* Ru2Ge3 [Pbcn, No. 60], germanium-site boron: ML-HSE06 (remark: further charges may be stable) transition level above valence band (0/-1) 0.0 eV
* Ti3GaRbO8 [Cm, No. 8], neutral oxygen-site vacancy, O-rich: ML-r2SCAN formation energy 4.8 eV
* film of K2SnCl6(110) on CuAlS2(101): ML-r2SCAN+rVV10 with HSE06 band edges valence offset (film less substrate) -2.7 eV
* Fe3O4(111)/CoSi2(111) interface: ML-r2SCAN+rVV10 (remark: this method failed a lab check) work of separation 2.5 J/m²
* SnVNb14 [P4/mmm, No. 123]: ML-r2SCAN shear modulus 40 GPa
* film of Ag(001) on X1 oxyorthosilicate-type La2SiO5(−101): ML-r2SCAN+rVV10 (remark: this method failed a lab check) work of separation 0.7 J/m²
* BeSiO3 [Cmcm, No. 63], silicon-site vacancy: ML-r2SCAN with HSE06 band edges (remark: further charges may be stable) transition level above valence band (0/-1) 2.0 eV
* ordered AlSe0.5S0.5 [P3m1, No. 156]: ML-HSE06 electronic permittivity 5.5
* PtNi4Zn2Al7Ti24 [P4/mmm, No. 123]: ML-r2SCAN formation energy -0.3 eV per atom
* film of Mg3Nb6O11(11-20) on Ga4GeO8(001): ML-r2SCAN+rVV10 with HSE06 band edges valence offset (film less substrate) 3.4 eV
* Pd5MgSc4 [P4/mmm, No. 123], neutral scandium-site vacancy, Sc-rich: ML-r2SCAN formation energy 2.2 eV
* (021) Sn2ZnPt3Y3 surface [Imm2, No. 44]: ML-r2SCAN surface energy 1.3 J/m²
* a-Sn0.39In0.32Zn0.29O1.55: ML-r2SCAN (remark: a learned potential made the glass) static dielectric constant 15
* Ba3P6O6N8 [P-3, No. 147]: ML-r2SCAN static dielectric constant 10
* a-SiO2/a-HfO2 interface with Sn–Cs oxide interlayer (cation ratio 75:25): ML-r2SCAN (remark: a learned potential made the glass; this method failed a lab check; the HfO2 is largely crystalline) threshold shift -0.56 V
* a-Sb0.58Se0.42: ML-r2SCAN+D3 (remark: a learned potential made the glass) predicted gap without tail states 1.1 eV